Surrogate-model predictions

Compound  Symmetry  System  Method  Remark  Result
bixbyite In2O3  -  C on the O sublattice immediately neighbouring the Ca-on-In substitution  ML-HSE06  shallow levels aren't counted  energy of the +5/+3 transition above the valence band top 2.01 eV
InGaZnO4  P2/m  Ge at a site normally held by In and Mg occupying one Zn site on neighbouring sites, an ordered alloy  surrogate HSE06  -  binding energy, neutral complex from neutral partners 0.01 eV
HfZrO4  Pc  As_Zr-Y_Zr pair, an ordered alloy  surrogate HSE06  shallow levels aren't counted  0/-2 thermodynamic level (from VBM) 3.61 eV
α-quartz SiO2  -  F atom occupying an O site next to Y on the Si site  estimated HSE06  shallow levels aren't counted  ε(+2/+1) − E_V 0.09 eV
alpha-SnO  -  H_i interstitial beside B in place of one Sn atom  ML-predicted HSE06  -  complex binding energy with E_F at the conduction band's bottom 1.18 eV
bulk hexagonal BN  -  nearest-neighbour configuration of a single La atom replacing B and a vacancy on the B sublattice  ML-predicted HSE06  shallow levels aren't counted  position of the +1/0 level above the VBM 1.76 eV
wurtzite AlN  -  Hf on Al's site next to interstitial Cr  ML-predicted HSE06  shallow levels aren't counted  transition level above valence band (+1/0) 4.43 eV
hexagonal La2O3  -  Se on O's site next to interstitial Na  ML-HSE06  -  complex binding energy for total charge +3 -0.04 eV
zinc-blende InP  -  Cu occupying one In site next to N at a site normally held by P  estimated HSE06  -  binding energy for Cu_In(-1) + N_P(0) → Cu_In–N_P(-1) 0.06 eV
zinc-blende AlAs  F-43m  nearest-neighbor pair of substitutional Se on the As sublattice and Hf at an Al site  ML-predicted HSE06  -  binding energy evaluated at the valence band's top -0.35 eV
diamond (C)  -  complex of the S-on-C substitution and one Fe atom in an interstitial position at nearest-neighbour separation  estimated HSE06  -  binding energy (positive if they attract) (S_C(+1) + Fe_i(+1) → S_C–Fe_i(+2)) -0.12 eV
diamond-cubic Ge  Fd-3m  Si occupying one Ge site next to one Na atom in an interstitial position  estimated HSE06  -  charge-neutral pair binding energy -0.01 eV
zinc-blende BAs  -  +4 state of Ti on interstitial sites  surrogate r2SCAN  -  migration energy 2.75 eV
silicon  -  vacancy of Si next to interstitial Co  estimated HSE06  -  pair binding energy for a Fermi level at the conduction band's bottom 2.01 eV
4H-SiC  P63mc, hexagonal  substitutional arsenic impurity at the carbon site next to a substitutional vanadium impurity at the silicon site  ML-estimated HSE06  -  binding energy (positive if they attract) (As_C(+1) + vanadium_Si(+1) → As_C–vanadium_Si(+2)) 0.31 eV
GaN  P63mc  mobile interstitial Zr in the +3 charge state, wurtzite  ML-estimated r2SCAN  -  migration barrier 1.64 eV
bixbyite Sc2O3  -  substitutional Cl on the O sublattice next to a H_i interstitial  ML-estimated HSE06  -  complex binding energy, Cl_O(0) + H_i(-1) → Cl_O–H_i(-1) 0.29 eV
tetragonal ZrO2  -  Ti interstitial [+3]  surrogate r2SCAN  -  migration barrier 2.3 eV
cubic Y2O3  -  one As atom in place of a host O atom paired with Mn at a site normally held by Y at nearest-neighbour distance  ML-estimated HSE06  shallow levels aren't counted  transition level above valence band (+2/+1) 2.18 eV
hexagonal GeO2  -  single Se atom replacing O in the first coordination shell of Mg occupying one Ge site  ML-predicted HSE06  -  binding energy, neutral complex from neutral partners 2.81 eV
monoclinic HfO2  -  Te on the O sublattice adjacent to an extra Ni atom between lattice sites  surrogate HSE06  -  binding energy (positive if they attract) (Te_O(0) + Ni_i(+2) → Te_O–Ni_i(+2)) 0.83 eV
periclase (MgO)  -  Sn-on-Mg substitution next to a single Nb atom replacing Mg  estimated HSE06  -  complex binding energy with E_F at the conduction band's bottom 1.13 eV
sapphire (Al2O3)  -  P_Al-Cu_i pair  ML-predicted HSE06  shallow levels aren't counted  transition level above valence band (+4/+3) 1.87 eV
rhombohedral LaAlO3  R-3c  Ta-on-La substitution immediately neighbouring La on the O sublattice  ML-HSE06  -  energy lowering upon pairing, La_O(+5) + Ta_La(+2) → La_O–Ta_La(+7) -0.44 eV